Task: estimate the ML-r²SCAN result for glassy PtWGe (atomic ratio Pt:W:Ge = 57:33:10) (remark: a learned potential made the glass).
Answer: mean coordination 11.6

Task: estimate the ML-r2SCAN+U result for Al4VO7 in No. 63.
Answer: vibrational free energy (1000 K) -138 meV/atom